the sodium yttrium titanium oxide Na2Y2Ti3O10 (space group I4/mmm, No. 139) was studied in ML-r2SCAN, where its predicted minimum direct band gap equals 2.7 eV.

Sr2CAu6Ge (space group C2/m, No. 12) was studied in ML-r2SCAN, where its total DOS at the Fermi energy calculated with SOC equals 0.32 per eV per atom.